Estimated by a model fitted to DFT

With estimated r²SCAN+rVV10, we obtain for P6/mmm MgB2(10-10) on Pbcn W2C(101) a work of separation of 5.8 J/m2.

With estimated r²SCAN+rVV10, we obtain for Pnma PbCl2(100) on Fm-3m PbSe(100) a work of separation of 0.25 J/m2.